1. Ba2GdSbO6 (I4/m): ML-DFT (r2SCAN) formation energy -2.92 eV per atom
2. monolayer GaTe on NbS2: ML-r2SCAN+rVV10 unrelaxed work of separation 0.29 J/m²
3. Na2In14Ge7Se35S (Pc): ML-hybrid DFT (HSE06) predicted band gap 1.96 eV
4. InSbSeS2 (Cmcm): ML-r2SCAN and r2SCAN+rVV10 static dielectric constant 41.2
5. amorphous potassium silicon boron sodium oxide (Si/(K+Si+B+Na) = 0.39, B/(K+Si+B+Na) = 0.17, Na/(K+Si+B+Na) = 0.04): ML-r2SCAN+rVV10 (remark: a learned potential made the glass) formation energy -2.64 eV/atom
6. silver beryllium fluoride (Ag3BeF5) (I4/mcm): ML-r2SCAN and HSE06 static dielectric constant 9.2
7. InxGa1−xAs (x = 0.625)–InAs heterointerface, (001) orientation, at the in-plane lattice constant of Si: ML-HSE06 + spin-orbit coupling (remark: this method failed a lab check) hole barrier from the first layer into the second -0.10 eV
8. intermetallic ScMn2Lu2 (I4/mmm): ML-DFT (r2SCAN) mean linear thermal expansion at 300 K 12.0 ppm/K
9. Zn0.1875Cd0.8125Se/Hg0.4375Zn0.5625S0.125Te0.875 on MgS0.625Te0.375(110): ML-HSE06 + spin-orbit coupling (remark: this method failed a lab check) hole barrier from the first layer into the second -1.03 eV
10. P-31c Ti6O(10-11) on P-3m1 SnS2(0001): ML-r2SCAN+rVV10 (remark: this method failed a lab check) work of separation 4.44 J/m²
11. MoP2(010) on CuSbS2(001): ML-r2SCAN+rVV10 with HSE06 band edges (remark: this method failed a lab check) electron barrier 0.60 eV
12. CdInSbSe (R3m), (11-20) surface plane: ML-DFT (r2SCAN) ionization energy 5.11 eV